Machine-learning estimates, not calculations

| Compound | Functional | Work of separation [J/m²] |
|---|---|---|
| Pm-3m CsCl(110) on R-3m KYS2(10-14) | ML-r²SCAN+rVV10 | 0.39 |
| Fm-3m ThO2(110) on Fd-3m MgAl2O4(110) | ML-r²SCAN+rVV10 | 1.53 |